# Machine-learning estimates for possibly hypothetical materials (not simulated directly)

Calculations on Ti-Y-Si-O-N glass (cation ratio Ti:Y:Si = 72:17:11, N/(N+O) = 0.47) with ML-r2SCAN+rVV10 (remark: a learned potential made the glass) yield a formation energy E_f of -2.5 eV/atom. With ML-r2SCAN+rVV10, we obtain for amorphous Si75P20Al5 oxide (remark: a learned potential made the glass) a formation energy E_f of -2.8 eV/atom. Calculations on amorphous As17Te51Se32 with ML-r2SCAN+rVV10 (remark: a learned potential made the glass) yield a formation energy E_f of 0.1 eV/atom. With ML-r2SCAN+rVV10, we obtain for SnAlZnOx glass (Sn:Al:Zn = 37:36:27) (remark: a learned potential made the glass) a formation energy E_f of -2.2 eV/atom.